Neural-network predictions for known or invented materials.

Within ML-r²SCAN+rVV10, CdAs2O6(10-10) on a CuPN2(101) substrate (remark: this method failed a lab check) is found to have a W_sep of 1.5 J/m^2.
Within ML-r²SCAN+rVV10, WN(10-10) on a Ga2AsP(100) [zincblende (110)] substrate (remark: this method failed a lab check) is found to have a W_sep of 0.6 J/m^2.
LaN(100) on a PbSe(100) substrate was studied in ML-r²SCAN+rVV10 (remark: this method failed a lab check), where its W_sep equals 0.8 J/m^2.
Within ML-r²SCAN+rVV10, Pnma PtSi(011) on P63/mmc PdTe(10-10) (remark: this method failed a lab check) is found to have a W_sep of 1.6 J/m^2.
Within ML-r²SCAN+rVV10, Fm-3m VH2(110) on P6/mmm SrPd5(10-10) (remark: this method failed a lab check) is found to have a W_sep of 3.3 J/m^2.
Within ML-r²SCAN+rVV10, CaF2(111) on a Sc2S3(111) substrate (remark: this method failed a lab check) is found to have a W_sep of 0.6 J/m^2.
Hf(0001) on a Lu2O3(100) substrate was studied in ML-r²SCAN+rVV10 (remark: this method failed a lab check), where its W_sep equals 2.1 J/m^2.
BaZnO2(10-10) on a GaSb(111)A substrate was studied in ML-r²SCAN+rVV10 (remark: this method failed a lab check), where its W_sep equals 1.5 J/m^2.
Within ML-r²SCAN+rVV10, P42/mnm TiO2(110) on P21/c SrBiO3(010) (remark: this method failed a lab check) is found to have a W_sep of 1.5 J/m^2.
P-3m1 MgCl2(0001) on Ia-3 Lu2O3(110) was studied in ML-r²SCAN+rVV10 (remark: this method failed a lab check), where its W_sep equals 0.3 J/m^2.
Within ML-r²SCAN+rVV10, GdVO4(110) on a NbRh3(100) substrate (remark: this method failed a lab check) is found to have a W_sep of 2.3 J/m^2.
LaSe(100) on a Cu2HgGeS4(110) substrate was studied in ML-r²SCAN+rVV10 (remark: this method failed a lab check), where its W_sep equals 1.7 J/m^2.